{"compound": "non-crystalline ZrAlOxNy (Zr:Al = 53:47, O:N = 68:32)", "method": "ML-r2SCAN with HSE06's shift", "remark": "a learned potential made the glass; this method failed a lab check", "predicted Tauc gap [eV]": 3.67}
{"compound": "amorphous Si48B35W17 oxide", "method": "ML-r2SCAN with HSE06's shift", "remark": "a learned potential made the glass; this method failed a lab check", "predicted Tauc gap [eV]": 4.85}
{"compound": "non-crystalline SiBTeOxNy (Si:B:Te = 49:40:11, O:N = 81:19)", "method": "ML-r2SCAN with HSE06's shift", "remark": "a learned potential made the glass; this method failed a lab check", "predicted Tauc gap [eV]": 4.38}
{"compound": "non-crystalline Se0.6As0.4", "method": "ML-r2SCAN with HSE06's shift", "remark": "a learned potential made the glass; this method failed a lab check", "predicted Tauc gap [eV]": 1.56}
{"compound": "non-crystalline SiLaTiOxNy (Si:La:Ti = 53:39:8, O:N = 44:56)", "method": "ML-r2SCAN with HSE06's shift", "remark": "a learned potential made the glass; this method failed a lab check", "predicted Tauc gap [eV]": 3.47}
{"compound": "amorphous Sr57Zr43 oxide", "method": "ML-r2SCAN with HSE06's shift", "remark": "a learned potential made the glass; this method failed a lab check", "predicted Tauc gap [eV]": 5.08}
{"compound": "amorphous Ga29S22Te49", "method": "ML-r2SCAN with HSE06's shift", "remark": "a learned potential made the glass; this method failed a lab check", "predicted Tauc gap [eV]": 0.85}
{"compound": "non-crystalline Ge0.26Se0.5S0.24", "method": "ML-r2SCAN with HSE06's shift", "remark": "a learned potential made the glass; this method failed a lab check", "predicted Tauc gap [eV]": 1.91}